Surrogate-model predictions

{"formula": "wurtzite ZnO", "case": "complex of Ca at a Zn site and a La atom occupying a Zn site", "xc": "surrogate HSE06", "binding energy for Ca_Zn(0) + La_Zn(+1) → Ca_Zn–La_Zn(+1) [eV]": 0.01}
{"formula": "β-Ga2O3", "case": "nearest-neighbour configuration of P occupying one O site and Hf on the Ga sublattice", "xc": "ML-HSE06", "pair binding energy for a Fermi level at the conduction band's bottom [eV]": 0.08}
{"formula": "zinc-blende SiGe", "case": "complex of Ga at a Ge site and Sn on the Ge site, an ordered alloy", "xc": "surrogate HSE06", "binding energy (positive if they attract) (between neutral defects) [eV]": 0}
{"formula": "CoSi2", "sg": "Fm-3m", "case": "H on Co moving with a neighbouring V_Co, fluorite-type", "xc": "surrogate r2SCAN", "hopping barrier for long-range diffusion [eV]": 2.48}
{"formula": "4H-SiC", "case": "vacant C site adjacent to a single F interstitial", "xc": "ML-HSE06", "energy released by the reaction v_C(0) + F_i(-1) → v_C–F_i(-1) [eV]": 1.97}
{"formula": "bulk hexagonal BN", "case": "complex of substitutional Sn on the B site and the C-on-B substitution at nearest-neighbour separation", "xc": "ML-HSE06", "association energy for C_B(0) + Sn_B(-1) → C_B–Sn_B(-1) [eV]": 0.65}
{"formula": "monoclinic ZrO2", "case": "nearest-neighbour pair of interstitial Co and a single N atom replacing O", "xc": "surrogate HSE06", "remark": "shallow levels aren't counted", "+1/0 ionization level above the VBM [eV]": 3.03}
{"formula": "β-Si3N4", "case": "Sr_Si substitution beside boron on the silicon site", "xc": "ML-estimated HSE06", "binding energy at E_F = the conduction band's bottom [eV]": -0.58}